Neither calculated nor measured, every value below is a machine-learned model's estimate of what the named method would find. Some random noise has been added.

The ML-estimated r2SCAN result for the dopant segregation energy of a substitutional P atom located at the SiGe(001)/HfSi2 boundary (remark: an idealized interface) is -2.5 eV.
What does ML-estimated HSE06 give for the association energy (energy released on pairing, with all species neutral) of the first-neighbour pair formed by the Se vacancy and an added Cr atom on top of the layer in monolayer WSe2? about 2.1 eV.
Note that the ML-estimated HSE06 pair binding energy (neutral charge states, negative if unbound) for the nearest-neighbour pair of Mn at a site normally held by Ge and interstitial W in SiGe is 2.1 eV.
Turning to SiGe, ordered as zinc blende (the real alloy is random) with an extra Fe atom between lattice sites sitting right next to B substituting for Si, the ML-estimated HSE06 neutral-pair binding energy amounts to about 1.2 eV.
With the ML-estimated HSE06 functional, the pair dissociation energy (energy needed to split the neutral pair into isolated neutral defects) for the nearest-neighbour pair of Pt at an interstitial site and the Au interstitial in zinc-blende GaAs works out to 1.63 eV.
Using ML-estimated r2SCAN, we find that the interface segregation energy for the Mo_i defect at the Si(001) face beneath a layer of V3B2 (relaxed from COD 1510850) (remark: an idealized interface) is -1.82 eV.
Evaluating the incremental interstitial binding energy for Ge (Fd-3m) containing a single Ta interstitial attached to a vacant site bordered by three Ga in substitutional positions (remark: all defects neutral) with ML-estimated HSE06 gives 2.54 eV.
Note on the Na(110)/Si-ended CoSi(111) (FeSi structure) junction incorporating 12.8 atoms of C per square nanometre (remark: this method has passed no lab check, and failed one on pairs that react): relaxed adhesion energy (work per area to split the interface, minimized over which surface keeps the impurity) with ML-estimated r2SCAN+rVV10 is 1.8 J/m².
Density functional theory with ML-estimated HSE06 puts the pair dissociation energy (energy needed to split the neutral pair into isolated neutral defects) for interstitial W and Hf occupying one Ge site on neighbouring sites in SiGe at 1.17 eV.
With exchange and correlation described by ML-estimated HSE06, the defect-pair binding energy (all species neutral, positive for attraction) for zinc-blende CdTe containing a vacancy on the Cd sublattice and interstitial Pd as nearest neighbours is 2.3 eV.
The ML-estimated r2SCAN functional places the solute segregation energy (energy with the dopant at its preferred interface site less that with it in the semiconductor) for the Ti interstitial at the interface of Si(001) with an overlayer of Cu (fcc) (remark: an idealized interface) at about -1.39 eV.
